Machine-learning estimates, not calculations

surrogate HSE06 predicts that a nearest-neighbor pair of a W atom occupying a Ga site and substitutional Al on the Ga sublattice in zinc-blende GaAs (remark: shallow levels aren't counted) has a transition level above valence band (+1/0) of 0.99 eV.